Surrogate-model predictions

{"formula": "monoclinic HfO2", "case": "B on Hf's site next to Sr on Hf's site", "xc": "ML-HSE06", "binding energy for E_F pinned at the conduction band's bottom [eV]": -0.11}